{"compound": "a-TeSe (atomic ratio Te:Se = 88:12)", "method": "ML-r²SCAN+D3", "remark": "a learned potential made the glass", "formation energy [eV/atom]": 0.11}
{"compound": "a-Ta14.2Si13.6Y3.8O68.4", "method": "ML-r2SCAN", "remark": "a learned potential made the glass", "formation energy [eV/atom]": -3.03}
{"compound": "a-Sr–Si–O–N (23.7 at.% Sr, 20.2 at.% Si, 39.8 at.% O and 16.3 at.% N)", "method": "ML-r2SCAN", "remark": "a learned potential made the glass", "formation energy [eV/atom]": -2.57}
{"compound": "a-Si21.6Mg17.6O60.8", "method": "ML-r2SCAN", "remark": "a learned potential made the glass", "formation energy [eV/atom]": -2.92}
{"compound": "a-SiAsSeS (atomic ratio Si:As:Se:S = 8:32:45:15)", "method": "ML-r²SCAN+D3", "remark": "a learned potential made the glass", "formation energy [eV/atom]": -0.14}
{"compound": "a-Al21.4Si15.5O63.1", "method": "ML-r2SCAN", "remark": "a learned potential made the glass", "formation energy [eV/atom]": -3.02}
{"compound": "a-Mg19.1Sc10.2Si6.8La6.4O57.5", "method": "ML-r2SCAN", "remark": "a learned potential made the glass", "formation energy [eV/atom]": -3.22}
{"compound": "a-GeSiTeSe (atomic ratio Ge:Si:Te:Se = 4:21:52:23)", "method": "ML-r²SCAN+D3", "remark": "a learned potential made the glass", "formation energy [eV/atom]": -0.08}